# Output of a DFT surrogate for possibly hypothetical materials (not first-principles results)

| crystal | symmetry | method | remark | highest phonon wavenumber at q = 0 (without LO–TO splitting) [cm⁻¹] |
|---|---|---|---|---|
| MnGa3O6 | P-1 | ML-r2SCAN+U | without LO-TO splitting | 760 |
| Mn(OH)Cl | Pnma | ML-r2SCAN+U+rVV10 | without LO-TO splitting | 3657 |
| Ca₂GaV₃O₈ | #148 | ML-r2SCAN+U | without LO-TO splitting | 686 |
| Ca3Zn2P4 | C2/m | ML-DFT (r2SCAN) | without LO-TO splitting | 411 |
| Sc₄Te₅S | #12 | ML-r2SCAN+rVV10 | without LO-TO splitting | 292 |
| La₂AuZn | #51 | ML-DFT (r2SCAN) | without LO-TO splitting | 139 |
| Sc₂IrO₆ | #11 | ML-DFT (r2SCAN) | without LO-TO splitting | 777 |
| Pb₂Fe₂O₇ | #36 | ML-DFT (r2SCAN) | without LO-TO splitting | 694 |
| Au₃PoO₆ | #12 | ML-DFT (r2SCAN) | without LO-TO splitting | 639 |
| MgV₂O₆ (magnesium metavanadate) | #12 | ML-r2SCANh | without LO-TO splitting | 987 |
| CuO₂ (copper peroxide) | #14 | ML-DFT (r2SCAN) | without LO-TO splitting | 940 |
| BaPtIrO6 | P312 | ML-DFT (r2SCAN) | without LO-TO splitting | 676 |